# Learned estimates of DFT results for real and hypothetical materials (not calculations)

With ML-DFT-r2SCAN, we obtain for Sc3Ni2 (P4/mbm) a bulk modulus of 92 GPa.
Calculations on the phosphorus–europium anti-site defect pair in EuAgP (P63/mmc) (charge: 0) with ML-DFT-r2SCAN yield an energy to exchange two nearby atoms of 5.29 eV.
With ML-r2SCAN+U and HSE06, we obtain for Co2V2O5(TeO3)2 (P21/m) an electronic permittivity of 4.44.
With ML-DFT-r2SCAN, we obtain for RbLa2CuS4 (Cmcm) a static dielectric constant of 14.1.
With ML-DFT-r2SCAN, we obtain for the (001) CdZn3Se4 surface (I-42m) an adsorption energy of F by r2SCAN of 0.81 eV.
With an ML model of a dielectric-dependent hybrid with spin–orbit coupling, we obtain for the lead hafnate/silver niobate heterojunction, pseudomorphic on LaScO3(001) (remark: this method failed a lab check) a hole barrier from the first layer into the second of 0.02 eV.
Calculations on a-SiO2/(P,Ta)Ox/a-HfO2 (P:Ta = 75:25 in the interlayer) with ML-DFT-r2SCAN (remark: a learned potential made the glass; this method failed a lab check; the HfO2 is largely crystalline) yield a threshold shift of -0.524 V.
With ML-r2SCAN+rVV10, we obtain for the (021) C4H14F4N2Si surface (P21/c) an ionization potential of 7.39 eV.